BaCaSiO₄ (space group Pnma), (101) surface by ML-r2SCAN => E_vac − E_VBM 4.45 eV